* Y2PtSO2 (P21, monoclinic), temp. 300 K: ML-r2SCAN lattice thermal conductivity without isotope scattering 3.4 W/m·K
* Ca9Al3BiAsN9 (P2/m, monoclinic): ML-r2SCAN enthalpy of formation -1.18 eV per atom
* fcc Co (110)/hexagonal GaN (10-10): ML-r2SCAN+rVV10 (remark: this method failed a lab check) interface separation energy 2.57 J m-2
* Mg2CoGe6 (Cmce, orthorhombic): ML-r2SCAN shear modulus 46.7 GPa
* Mg2NiTiN4 (P2/m): ML-r2SCAN plasma frequency 1.80 eV
* YGa2 contact to ZnTe (001): ML-r2SCAN with HSE06 band edges (remark: this method failed a lab check) φBn 0.97 eV
* ZrOs on Ge(001): ML-r2SCAN interfacial energy γ 0.74 J m-2
* amorphous Ti0.5Nb0.38Si0.12O2.19: ML-r2SCAN+rVV10 (remark: a learned potential made the glass) formation energy E_f -3.06 eV per atom
* Sr26BeO27(110) surface (F-43m, cubic): ML-r2SCAN ionisation energy 3.39 eV
* amorphous Se32In10As50Ga8: ML-r2SCAN with HSE06's shift (remark: a learned potential made the glass; this method failed a lab check) predicted Tauc optical gap 1.02 eV
* Ir2FeAlO6 (R3, rhombohedral): ML-r2SCAN+U (remark: without LO-TO splitting) maximum zone-center phonon frequency (no LO-TO splitting) 695 cm^-1
* antiperovskite Sr3BiN (110) grown on trigonal SnS2 (0001): ML-r2SCAN+rVV10 with HSE06 band edges band offset VBM(Sr3BiN) − VBM(SnS2) 1.99 eV
* amorphous Si0.85Bi0.15O1.93: ML-r2SCAN+rVV10 (remark: a learned potential made the glass) density 3.17 g cm⁻³
* Zn2Ta2O7 (Cmc21, orthorhombic): ML-r2SCAN static εr 55.7
* Zn2WO4 (C2/c, monoclinic), Li substituting for Zn (Li(Zn)), in the growth limit that most favours this defect: ML-r2SCAN with HSE06 band edges (remark: further charges may be stable) formation energy (EF = Eg/2) 0.80 eV
* interface of GaP0.5625As0.4375 with Al0.625Ga0.375As0.5P0.5 on AlP(001): ML-HSE06 with spin–orbit coupling (remark: this method failed a lab check) band offset VBM(GaAs0.4375P0.5625) − VBM(Al0.625Ga0.375As0.5P0.5) 0.33 eV